A fitted model's guesses for materials that may not exist

ML-r2SCAN predicts that Sr₂Li₄ZnSi (space group P3̄m1, no. 164) has a states at Fermi level of 0.351 per eV per atom.

ML-r²SCAN+rVV10 shifted to the HSE06 gap predicts that AgK₂TlI₄ (space group P2/m, no. 10) has an onset of direct absorption at 10 per μm of 4.27 eV.